ML estimates (not first-principles results)

1. ZnIn3SnP5 [C222, #21]: ML-rev-vdW-DF2 enthalpy of formation -0.2 eV per atom
2. AcTiGe2B [P-62m]: ML-PBEsol modulus of rigidity (G) 73 GPa
3. AgGe2SbTe4 [Fmm2, #42]: ML-r²SCAN+rVV10 estimated energy gap 0.0 eV
4. Er3Si5/ZnO (10-10): ML-r2SCAN specific interfacial energy -3.6 J/m²
5. Pd8As2Te [C2/m, #12]: ML-r2SCAN estimated energy gap 0.0 eV
6. amorphous Si93La7 oxynitride with 20% N: ML-r²SCAN with HSE06's shift (remark: a learned potential made the glass; this method failed a lab check) estimated optical gap E_opt from Tauc extrapolation 5.6 eV
7. Y3Au2 on ZnO(0001): ML-r²SCAN with HSE06 band edges (remark: this method failed a lab check) n-type SBH -0.3 eV
8. AcMg2NbN4 [Pmn21, #31], antisite Mg on the Ac sublattice, growth conditions giving the lowest defect formation energy: ML-r²SCAN with HSE06 band edges (remark: further charges may be stable) midgap formation energy 1.3 eV